Learned estimates of DFT results for possibly hypothetical materials (not simulated directly).

## SrTi₃SiTl₂ [P4/nmm, No. 129]
ML-r²SCAN results
modulus of elasticity in shear: 30.6 GPa

## Bi₂La₄Te [I-42d, No. 122], Vac_Te× center, Te-rich
ML-r2SCAN+rVV10 results
formation energy: 4.58 eV

## Nb2Fe2SnSi [Pmc21]
ML-r²SCAN results
formation energy from the elements: -0.23 eV per atom

## amorphous Sb20Si3As77
ML-r2SCAN+D3 results
remark: a learned potential made the glass
form. energy: 0.01 eV per atom

## monolayer PdSe2 on VS2
ML-r2SCAN+rVV10 results
unrelaxed work of adhesion: 0.30 J m⁻²

## C5Pt3 [I4/mmm], (213) surface
ML-r²SCAN results
E_surf: 1.13 J m⁻²

## V₂LaCsO₇ [P6₃/mmc, No. 194]
ML-r²SCAN results
predicted energy gap: 3.69 eV

## AuCuHf [P4/mmm, No. 123]
ML-r2SCAN+rVV10 results
predicted energy gap: 0.00 eV

## cubic KBr(110)/trigonal Te(10-10)
ML-r2SCAN+rVV10 with HSE06 band edges results
hole barrier from KBr into Te: -2.25 eV

## amorphous Hf44La33Ge23 oxynitride with 8% N
ML-r2SCAN+rVV10 results
remark: a learned potential made the glass
mass per unit volume: 7.23 g/cc

## NaLiCa2N2 [I4mm]
ML-DD-RSH-CAM with spin-orbit coupling results
predicted energy gap: 2.41 eV

## BeInSiBO₆ [Pca2₁, No. 29]
ML-HSE results
predicted energy gap: 5.21 eV

## amorphous La₀.₄₉Se₀.₂₄P₀.₂In₀.₀₇
ML-r2SCAN+rVV10 results
remark: a learned potential made the glass
energy of formation from the elements: -1.50 eV per atom

## ScVCo [Imma]
ML-r²SCAN results
plasma frequency: 3.54 eV

## V₂GdK₃O₈ [P2₁/m, No. 11]
ML-r²SCAN results
predicted energy gap: 3.88 eV

## Al₀.₈₇₅Ga₀.₁₂₅As₀.₃₁₂₅Sb₀.₆₈₇₅/Ga₀.₁₂₅Al₀.₈₇₅As interface, strained to GaAs (110)
ML-HSE06+SOC results
remark: this method failed a lab check
electron barrier from Al₀.₈₇₅Ga₀.₁₂₅As₀.₃₁₂₅Sb₀.₆₈₇₅ into Al₀.₈₇₅Ga₀.₁₂₅As: 0.30 eV